Estimated by a model fitted to DFT

## Pnma TiSi(001) on Pm-3m Ca3SnO(100)
ML-predicted r2SCAN+rVV10 results
remark: this method failed a lab check: work of separation
work of separation: 1.27 J/m2

## ZrGeO$_{4}$(112) (I4$_{1}$/a) deposited on CaO$_{2}$(001) (I4/mmm)
ML-predicted r2SCAN+rVV10 results
work of separation: 0.97 J/m2

## Fe$_{2}$O$_{3}$(01-12) (R-3c) deposited on CdP$_{2}$(100) (Pna2$_{1}$)
ML-predicted r2SCAN+rVV10 results
work of separation: 0.94 J/m2

## TmNiSb(110) (F-43m) deposited on Ba$_{2}$PbO$_{4}$(001) (I4/mmm)
ML-predicted r2SCAN+rVV10 results
work of separation: 1.84 J/m2

## HfN(100) (Fm-3m) deposited on W$_{2}$C(010) (Pbcn)
ML-predicted r2SCAN+rVV10 results
work of separation: 3.54 J/m2

## ThIr$_{5}$(0001) (P6/mmm) deposited on MnPS$_{3}$(001) (C2/m)
ML-predicted r2SCAN+rVV10 results
remark: this method failed a lab check: work of separation
work of separation: 1.78 J/m2

## Cmcm ScGe2(010) on P-31m PbSb2O6(11-20)
ML-predicted r2SCAN+rVV10 results
remark: this method failed a lab check: work of separation
work of separation: 3.11 J/m2

## Ir(001) on top of SrMoO$_{3}$(110)
ML-predicted r2SCAN+rVV10 results
remark: this method has passed no lab check, and failed one on pairs that react
work of separation: 2.86 J/m2

## TaSi$_{2}$(10-11) (P6$_{4}$22) deposited on CaAg(010) (Cmcm)
ML-predicted r2SCAN+rVV10 results
work of separation: 1.93 J/m2

## Tl(0001) on top of N-terminated Ti$_{3}$AlN(111)
ML-predicted r2SCAN+rVV10 results
remark: this method has passed no lab check, and failed one on pairs that react
work of separation: 1.24 J/m2

## V(110) on top of ThO$_{2}$(110)
ML-predicted r2SCAN+rVV10 results
remark: this method failed a lab check: a work of adhesion's change between two substrates
work of separation: 1.69 J/m2

## Nb$_{2}$Se$_{3}$(10-1) (P2$_{1}$/m) deposited on LiZn(110) (Fd-3m)
ML-predicted r2SCAN+rVV10 results
work of separation: 1.13 J/m2